Estimated by a model fitted to DFT

Formula	Space group	Case	Functional	Remark	Result
3C-SiC	-	single C vacancy immediately neighbouring Au occupying one C site	surrogate HSE06	-	binding energy (positive if they attract) (Au_C(-1) + v_C(+2) → Au_C–v_C(+1)) 2.68 eV
monoclinic HfO2	-	W on the Hf site next to W substituting for Hf	ML-HSE06	-	binding energy (positive if they attract) (between neutral defects) 0.17 eV
bixbyite In2O3	-	N-on-O substitution next to the Se_O substitutional defect	ML-HSE06	shallow levels aren't counted	ε(+5/+4) − E_V 0.43 eV
diamond cubic Si	Fd-3m	nearest-neighbour configuration of an extra Co atom between lattice sites and the O-on-Si substitution	ML-HSE06	-	complex binding energy, O_Si(0) + Co_i(0) → O_Si–Co_i(0) 1.6 eV
wurtzite ZnO	-	single Cl interstitial as a nearest neighbour of Li at a site normally held by Zn	ML-HSE06	-	complex binding energy with E_F at the valence band's top 1.01 eV
β-Ga2O3	-	copper at a gallium site paired with substitutional titanium on the gallium sublattice	ML-predicted HSE06	shallow levels aren't counted	+1/0 thermodynamic level (from VBM) 1.32 eV
HfZrO4	Pc	As_Zr-P_O complex, an ordered alloy	ML-estimated HSE06	shallow levels aren't counted	transition level above valence band (+2/0) 2.48 eV
zinc-blende InP	-	interstitially diffusing Mo in charge state +4	ML-r2SCAN	-	activation energy for migration 1.76 eV
wurtzite AlN	-	nearest-neighbor pair of a Ca_Al substitution and an As_N substitution	ML-HSE06	shallow levels aren't counted	0/-1 level, VBM-referenced 2.34 eV
wurtzite GaN	P63mc	V_Ga-Mn_i complex	surrogate HSE06	-	complex binding energy, v_Ga(-3) + Mn_i(+1) → v_Ga–Mn_i(-2) 4.18 eV
ZrO2	-	Al interstitial with charge +1, monoclinic	estimated r2SCAN	-	hopping barrier for long-range diffusion 2.56 eV